Estimates for ideal, clean interfaces

ML-r2SCAN+rVV10 predicts that monoclinic TaSb2 (20-1) covered by orthorhombic PtSi (011) has a separation work of 1.6 J/m2.
ML-r2SCAN+rVV10 predicts that hexagonal ZnO (11-20) covered by rhombohedral LaCuO3 (11-20) (remark: this method failed a lab check: work of separation) has a separation work of 1.4 J/m2.
ML-r2SCAN+rVV10 predicts that cubic BaSnO3 (100) covered by hexagonal TaB2 (10-11) (remark: this method failed a lab check: work of separation) has a separation work of 2 J/m2.
ML-r2SCAN+rVV10 gives cubic NiAl (110) covered by rhombohedral B13C2 (01-12) a separation work of 3.1 J/m2.